Surrogate-model predictions

Within ML-estimated DFT-HSE06, the Nb_Ge–Li_Ge complex in α-quartz germania (P3121, no. 152) is found to have a pair binding energy for neutral pair from neutral constituents (energy cost of separating the pair) of 4.7 eV.

Be on Zr's site next to C on O's site in monoclinic ZrO2 (P21/c) was studied in estimated DFT-HSE06, where its pair binding energy for EF at midgap (energy cost of separating the pair) equals 4.51 eV.

Within estimated DFT-HSE06, Ca on Ga's site next to interstitial Na in zinc-blende GaP (F-43m) is found to have a pair binding energy for Ca_Ga (q = -1) + Na_i (q = +1) → (Ca_Ga–Na_i) (q = 0) (energy cost of separating the pair) of 0.52 eV.

Within estimated DFT-HSE06, La on Zn's site next to Sb on Zn's site in wurtzite ZnO (P63mc) is found to have a pair binding energy for La_Zn (q = +1) + Sb_Zn (q = +3) → (La_Zn–Sb_Zn) (q = +4) (energy cost of separating the pair) of -1.25 eV.

Within ML-DFT-HSE06, the Re_Al–C_N complex in wurtzite aluminum nitride (P63mc, no. 186) is found to have a pair binding energy for C_N (q = -1) + Re_Al (q = +1) → (C_N–Re_Al) (q = 0) (energy cost of separating the pair) of 1.39 eV.

The Cu_i–F_O complex in polar orthorhombic hafnia (Pca21, no. 29) was studied in ML-DFT-HSE06, where its pair binding energy for F_O (q = -1) + Cu_i (q = -1) → (F_O–Cu_i) (q = -2) (energy cost of separating the pair) equals 1.07 eV.

Within ML-predicted DFT-HSE06, the O_i–In_Hf complex in monoclinic ordered Hf0.5Zr0.5O2 (Pc, no. 7) (ordered alloy structure) is found to have a pair binding energy for neutral pair from neutral constituents (energy cost of separating the pair) of 0.66 eV.

Within ML-estimated DFT-HSE06, the O_i–La_Si complex in beta-silicon nitride is found to have a pair binding energy for EF at the VBM (energy cost of separating the pair) of 1.44 eV.

Interstitial H next to interstitial N in zinc-blende InP (F-43m) was studied in ML-predicted DFT-HSE06, where its pair binding energy for H_i (q = +1) + N_i (q = -1) → (H_i–N_i) (q = 0) (energy cost of separating the pair) equals 1.89 eV.

Within estimated DFT-HSE06, the Na_i–Ag_Si complex in c-silicon is found to have a pair binding energy for neutral pair from neutral constituents (energy cost of separating the pair) of 1.14 eV.

Be on Ga's site next to Y on Ga's site in β-Ga2O3 (C2/m) was studied in surrogate DFT-HSE06, where its pair binding energy for Be_Ga (q = -1) + Y_Ga (q = 0) → (Be_Ga–Y_Ga) (q = -1) (energy cost of separating the pair) equals 0.26 eV.

Within ML-predicted DFT-HSE06, Hf on Ga's site next to interstitial Be in wurtzite GaN (P63mc) is found to have a pair binding energy for neutral pair from neutral constituents (energy cost of separating the pair) of -0.18 eV.

The Na_i–Pt_Ge complex in diamond-cubic germanium was studied in estimated DFT-HSE06, where its pair binding energy for Pt_Ge (q = -2) + Na_i (q = +1) → (Pt_Ge–Na_i) (q = -1) (energy cost of separating the pair) equals 0.71 eV.

The F_i–Li_W complex in tungstenite (tungsten disulfide) (P63/mmc, no. 194) was studied in ML-estimated DFT-HSE06, where its pair binding energy for neutral pair from neutral constituents (energy cost of separating the pair) equals 1.07 eV.

Al on Si's site next to Hf on Si's site in 3C-SiC (F-43m) was studied in ML-DFT-HSE06, where its pair binding energy for Al_Si (q = -1) + Hf_Si (q = 0) → (Al_Si–Hf_Si) (q = -1) (energy cost of separating the pair) equals 0.03 eV.

The Sn_Zn–Fe_In complex in monoclinic InGaZnO4 (IGZO) (P2/m, no. 10) (ordered alloy structure) was studied in surrogate DFT-HSE06, where its pair binding energy for Fe_In (q = 0) + Sn_Zn (q = +2) → (Fe_In–Sn_Zn) (q = +2) (energy cost of separating the pair) equals 0.03 eV.

Within ML-DFT-HSE06, In on Cd's site next to interstitial vanadium (V, which isn't a vacancy) in zinc-blende CdTe (F-43m) is found to have a pair binding energy for In_Cd (q = +1) + vanadium_i (q = 0) + e⁻ → (In_Cd–vanadium_i) (q = 0) (energy cost of separating the pair) of 0.22 eV.

The Na_i–La_Al complex in α-aluminum oxide (R-3c, no. 167) was studied in ML-DFT-HSE06, where its pair binding energy for La_Al (q = +1) + Na_i (q = +1) → (La_Al–Na_i) (q = +2) (energy cost of separating the pair) equals 0.02 eV.

The Mg_Sn–Be_Sn complex in cassiterite (tin dioxide) was studied in estimated DFT-HSE06, where its pair binding energy for neutral pair from neutral constituents (energy cost of separating the pair) equals 1.62 eV.

Within estimated DFT-HSE06, the Sn_Al–Nb_Al complex in zinc-blende aluminum arsenide (F-43m, no. 216) is found to have a pair binding energy for Nb_Al (q = +1) + Sn_Al (q = +1) → (Nb_Al–Sn_Al) (q = +2) (energy cost of separating the pair) of -0.24 eV.

Within estimated DFT-HSE06, P on Se's site next to interstitial F in 2H-WSe2 (P63/mmc) is found to have a pair binding energy for P_Se (q = 0) + F_i (q = -1) + h⁺ → (P_Se–F_i) (q = 0) (energy cost of separating the pair) of 0.36 eV.

Ca on B's site next to a vacancy of B in h-BN (P63/mmc) was studied in ML-predicted DFT-HSE06, where its pair binding energy for Ca_B (q = -1) + Va_B (q = -1) → (Ca_B–Va_B) (q = -2) (energy cost of separating the pair) equals 1.9 eV.

Within estimated DFT-HSE06, the Si_i–B_Si complex in zinc-blende Si0.5Ge0.5 (ordered alloy structure) is found to have a pair binding energy for neutral pair from neutral constituents (energy cost of separating the pair) of 1.46 eV.

Within surrogate DFT-HSE06, Be on Si's site next to C on O's site in HfSiO4 (I41/amd) is found to have a pair binding energy for Be_Si (q = -1) + C_O (q = +6) → (Be_Si–C_O) (q = +5) (energy cost of separating the pair) of 4.7 eV.

The Li_Mo–Ge_Mo complex in 2H-molybdenum disulphide was studied in surrogate DFT-HSE06, where its pair binding energy for Ge_Mo (q = 0) + Li_Mo (q = -1) → (Ge_Mo–Li_Mo) (q = -1) (energy cost of separating the pair) equals 0.78 eV.

Within ML-predicted DFT-HSE06, the Se_O–Cd_Si complex in low quartz (silica) is found to have a pair binding energy for neutral pair from neutral constituents (energy cost of separating the pair) of 3.92 eV.

The Co_i–Zr_Si complex in sinoite (disilicon dinitride oxide) was studied in estimated DFT-HSE06, where its pair binding energy for Zr_Si (q = 0) + Co_i (q = 0) → (Zr_Si–Co_i) (q = 0) (energy cost of separating the pair) equals 0.98 eV.

The Si_O–Ge_In complex in bixbyite indium(III) oxide (Ia-3, no. 206) was studied in estimated DFT-HSE06, where its pair binding energy for neutral pair from neutral constituents (energy cost of separating the pair) equals 1.69 eV.

Within ML-DFT-HSE06, the N_Sb–La_Ga complex in zinc-blende gallium antimonide is found to have a pair binding energy for neutral pair from neutral constituents (energy cost of separating the pair) of 0.81 eV.